{"compound": "Ca2InBiAs", "space_group": "P21/m", "method": "ML-r²SCAN+rVV10", "spectral position of the reflectivity minimum [nm]": 478}
{"compound": "BaPd₄Cu₈", "space_group": "I4/mmm", "method": "ML-r²SCAN", "spectral width of the indefinite-permittivity range [eV]": 0.000}
{"compound": "Na2SbPSe4", "space_group": "Cm", "method": "ML-HSE06", "estimated smallest direct gap including spin–orbit coupling (SOC) [eV]": 1.67}
{"compound": "PuCo", "space_group": "Cmcm", "method": "ML-r²SCAN", "localised surface plasmon Q factor (−ε1/ε2) for 633 nm light": 0.04}